Output of a DFT surrogate for possibly hypothetical materials (not calculations):

According to ML-r²SCAN+rVV10, amorphous Te50Zr28Si22 oxide (remark: a learned potential made the glass) has a Young's modulus of elasticity of 59 GPa.

According to ML-DFT (r2SCAN), MgTe4W2 (Pnnm) has an effective hole mass of 0.7 m_0.

At the ML-r²SCAN+rVV10 with HSE06 band edges level, marcasite-type OsSb2(010) contacted by fluorite-type NiSi2(111) (remark: this method failed a lab check) shows an Ec − EF at the interface of 0.0 eV.

According to ML-HSE06 + SOC, Hg0.5625Zn0.4375S0.5Se0.5/Hg0.5Zn0.5S on GaAs(001) (remark: this method failed a lab check) has a valence band step from Hg0.5Zn0.5S to Hg0.5625Zn0.4375S0.5Se0.5 of 0.4 eV.

According to ML-DFT (r2SCAN), the interface between crystalline HfZr and Al2O3 (remark: a learned potential made the glass; this method failed a lab check) has an effective work function of the metal on the dielectric of 3.6 eV.

According to ML-DFT (r2SCAN), GaMo2Zn3 (Pmma) has a predicted energy band gap of 0.0 eV.

According to ML-DFT (r2SCAN), Co6IrPt5 (Pmm2) has a predicted energy band gap of 0.0 eV.

At the ML-DFT (PBEsol) level, IrTi6Zn(1 1 0) (Pm-3) shows a γ_surf of 2.2 J/m².